{"formula": "YbPtGe₂ (ytterbium platinum germanide)", "sg": "Immm, no. 71", "case": "(001) surface", "xc": "ML-r2SCAN", "surface energy [J/m²]": 1.14}
{"formula": "InAs₁₋ₓSbₓ (x = 0.0625)/CdSe interface (substrate: GaSb(001))", "xc": "ML-HSE06+SOC", "remark": "this method failed a lab check", "barrier height for holes going from InAs₀.₉₃₇₅Sb₀.₀₆₂₅ to CdSe [eV]": 0.85}